{"compound": "zinc gallium tin arsenide (ZnGaSnAs3)", "space_group": "P42212", "method": "ML-DFT (r2SCAN)", "E_f [eV atom⁻¹]": -0.28}
{"compound": "yttrium gallium copper antimonide (Y3Ga2Cu2Sb4)", "space_group": "P-3m1", "method": "ML-DFT (r2SCAN)", "E_f [eV atom⁻¹]": -0.69}
{"compound": "Cu4Ni10SbMo2Pd3", "space_group": "I4/mmm", "method": "ML-DFT (r2SCAN)", "E_f [eV atom⁻¹]": -0.02}
{"compound": "Ba2Nb2FeCoGe4", "space_group": "P4/mmm", "method": "ML-DFT (r2SCAN)", "E_f [eV atom⁻¹]": -0.40}